ML-r2SCAN predicts that Ti$_{2}$CSe$_{2}$(10$\bar{1}$2) surface in P$\bar{3}$m1 has a work function of 5.4 eV.